# Properties predicted by machine learning for possibly hypothetical materials (not calculations)

compound; functional; remark; interfacial work of separation [J m⁻²]
AgCN2H3 (2L); ML-r2SCAN+rVV10; this method failed a lab check; 0.36